## Ga2AsSb(001)/La2Ni3 interface
ML-r2SCAN with HSE06 band edges results
remark: this method failed a lab check
electron barrier height: -0.15 eV

## α-Ga2O3(0001)/ZrOs interface
ML-r2SCAN with HSE06 band edges results
remark: this method failed a lab check
electron barrier height: 0.18 eV

## RhPb2 on Si(001), with segregated O
ML-r2SCAN with HSE06 band edges results
remark: this method failed a lab check
electron barrier height: 0.66 eV

## α-Ga2O3(0001)/ErPt2 interface
ML-r2SCAN with HSE06 band edges results
remark: this method failed a lab check; 4f levels left out
electron barrier height: 0.29 eV

## 6H-SiC(0001)/ErSi interface
ML-r2SCAN with HSE06 band edges results
remark: this method failed a lab check; 4f levels left out
electron barrier height: 0.89 eV

## Pd3B on AlN(000-1)
ML-r2SCAN with HSE06 band edges results
remark: this method failed a lab check
electron barrier height: 2.54 eV

## GaAs(001)/ZrRu2 interface
ML-r2SCAN with HSE06 band edges results
remark: this method failed a lab check
electron barrier height: 0.52 eV

## α-Ga2O3(0001)/La3In interface
ML-r2SCAN with HSE06 band edges results
remark: this method failed a lab check
electron barrier height: -0.04 eV

## Si(110)/Y2C interface
ML-r2SCAN with HSE06 band edges results
remark: this method failed a lab check
electron barrier height: 0.40 eV

## YSn3 on Ga2AsSb(110)
ML-r2SCAN with HSE06 band edges results
remark: this method failed a lab check
electron barrier height: 0.10 eV

## Ga2AsP(110)/YB2 interface
ML-r2SCAN with HSE06 band edges results
remark: this method failed a lab check
electron barrier height: 1.01 eV

## Ga2AsSb(001)/VAu2 interface
ML-r2SCAN with HSE06 band edges results
remark: this method failed a lab check
electron barrier height: 0.20 eV

## β-Ga2O3(001)/AuSn interface
ML-r2SCAN with HSE06 band edges results
remark: this method failed a lab check
electron barrier height: 0.93 eV

## CdSe(10-10)/ScZn interface
ML-r2SCAN with HSE06 band edges results
remark: this method failed a lab check
electron barrier height: -0.29 eV

## 3C-SiC(110)/VNi2Ga interface
ML-r2SCAN with HSE06 band edges results
remark: this method failed a lab check
electron barrier height: 0.55 eV

## 3C-SiC(001)/ZrMo2 interface
ML-r2SCAN with HSE06 band edges results
remark: this method failed a lab check
electron barrier height: 0.42 eV